Predictions of a model fitted to DFT for materials that may not exist (not first-principles results)

- SrCaInN [Cmcm], (023) surface: ML-DFT (r2SCAN) workfunction 2.90 eV
- Pt3In–Si (111) interface: ML-DFT (r2SCAN) interface energy per unit area -1.21 J m-2